Estimates for ideal, clean interfaces

At the ML-r2SCAN+rVV10 level, cubic Ar(110) on cubic CaF2(111) shows a work of separation W_sep of 0.1 J/m^2.

At the ML-r2SCAN+rVV10 level, I4/mmm ZrAl3(001) on P63mc MoN(10-10) shows a work of separation W_sep of 3.7 J/m^2.

According to ML-r2SCAN+rVV10, R-3m NaLuS2(0001) on P4/nmm LaCuOS(001) has a work of separation W_sep of 1.1 J/m^2.

At the ML-r2SCAN+rVV10 level, orthorhombic CaAg(001) on hexagonal LaCu2(10-10) shows a work of separation W_sep of 2.1 J/m^2.

According to ML-r2SCAN+rVV10, C49 ZrSi2(001) on cubic ZnS(110) (remark: this method failed a lab check: work of separation) has a work of separation W_sep of 0.9 J/m^2.

According to ML-r2SCAN+rVV10, cubic SrPd2(100) on monoclinic CuAl(001) has a work of separation W_sep of 3.1 J/m^2.

According to ML-r2SCAN+rVV10, cubic LaPb3(110) on L12 ScRh3(111) has a work of separation W_sep of 2.6 J/m^2.

At the ML-r2SCAN+rVV10 level, cubic SrMg(110) on cubic BaZrO3(110) (remark: this method failed a lab check: work of separation) shows a work of separation W_sep of 1.6 J/m^2.

At the ML-r2SCAN+rVV10 level, Cmcm ZrSi2(010) on Immm CsO(011) (remark: this method failed a lab check: work of separation) shows a work of separation W_sep of 0.5 J/m^2.

At the ML-r2SCAN+rVV10 level, tetragonal FePt(101) on rhombohedral CaMgC2O6(10-11) (remark: this method failed a lab check: work of separation) shows a work of separation W_sep of 0.5 J/m^2.

At the ML-r2SCAN+rVV10 level, I4/mmm MoSi2(101) on C2/m Ga2O3(100) (remark: this method failed a lab check: work of separation) shows a work of separation W_sep of 1 J/m^2.

According to ML-r2SCAN+rVV10, I4/mcm Ni2B(110) on P63/mmc Be(0001) has a work of separation W_sep of 4.4 J/m^2.

At the ML-r2SCAN+rVV10 level, hexagonal Pm(0001) on tetragonal HfO2(101) (remark: this method failed a lab check: work of separation) shows a work of separation W_sep of 1.9 J/m^2.

According to ML-r2SCAN+rVV10, Pa-3 CuS2(110) on Fddd Ag2SO4(011) (remark: this method failed a lab check: work of separation) has a work of separation W_sep of 0.9 J/m^2.

At the ML-r2SCAN+rVV10 level, α-W(100) on monoclinic Pt5Se4(001) shows a work of separation W_sep of 3.2 J/m^2.

At the ML-r2SCAN+rVV10 level, rhombohedral Ga2O3(01-12) on orthorhombic Rh2O3(100) shows a work of separation W_sep of 3.4 J/m^2.

At the ML-r2SCAN+rVV10 level, Fm-3m Pb(111) on R-3m Sr3P2O8(0001) (remark: this method failed a lab check: work of separation) shows a work of separation W_sep of 0.3 J/m^2.

At the ML-r2SCAN+rVV10 level, cubic NbO(100) on tetragonal YPO4(110) (remark: this method failed a lab check: work of separation) shows a work of separation W_sep of 1.4 J/m^2.

According to ML-r2SCAN+rVV10, orthorhombic PtSi(100) on hexagonal Cd(0001) has a work of separation W_sep of 1.8 J/m^2.

According to ML-r2SCAN+rVV10, tetragonal MnIr(112) on trigonal PtSe2(0001) has a work of separation W_sep of 1.6 J/m^2.

At the ML-r2SCAN+rVV10 level, P63/mmc MnAs(10-10) on P6/mmm YSi2(10-11) shows a work of separation W_sep of 1.3 J/m^2.

At the ML-r2SCAN+rVV10 level, fcc Pt(111) on orthorhombic GeSe(100) (remark: this method failed a lab check: work of separation) shows a work of separation W_sep of 1.8 J/m^2.

According to ML-r2SCAN+rVV10, CuAu(101) on W2C(101) (ζ-Fe2N structure) (remark: this method has passed no lab check, and failed one on pairs that react) has a work of separation W_sep of 3.2 J/m^2.

At the ML-r2SCAN+rVV10 level, TiSi2(111) [Fddd] on tetragonal Sn(101) shows a work of separation W_sep of 1.4 J/m^2.